ML-HSE06 + spin-orbit coupling gives the interface of Si₁₋ₓGeₓ (x = 0.5) with AlAs grown on In₀.₆₂₅Ga₀.₃₇₅P(001) (remark: this method failed a lab check) a conduction band lineup (AlAs measured from Si₀.₅Ge₀.₅) of 0.27 eV.